Q: What does ML-r2SCAN with HSE06 band edges give for the RhPb/3C-SiC(110) contact (remark: this method failed a lab check)?
A: The n-type SBH is 0.71 eV.

Task: estimate the ML-r2SCAN with HSE06 band edges result for the RhIn/ZnO(10-10) contact (remark: this method failed a lab check).
Answer: n-type SBH 0.08 eV

Q: What does ML-r2SCAN with HSE06 band edges give for the Ti3Au/6H-SiC(000-1) contact (remark: this method failed a lab check)?
A: The n-type SBH is 0.80 eV.

Task: estimate the ML-r2SCAN with HSE06 band edges result for the WIr/c-BN(110) contact (remark: this method failed a lab check).
Answer: n-type SBH 3.20 eV

Q: What does ML-r2SCAN with HSE06 band edges give for HfAl3 on Si(001), with segregated Mo (remark: this method failed a lab check)?
A: The n-type SBH is 0.32 eV.

Task: estimate the ML-r2SCAN with HSE06 band edges result for ScSb on CdTe(001) (remark: this method failed a lab check).
Answer: n-type SBH 0.35 eV

Task: estimate the ML-r2SCAN with HSE06 band edges result for the Mo2N/AlN(0001) contact (remark: this method failed a lab check).
Answer: n-type SBH 2.99 eV

Q: What does ML-r2SCAN with HSE06 band edges give for the CaPb3/c-BN(110) contact (remark: this method failed a lab check)?
A: The n-type SBH is 2.00 eV.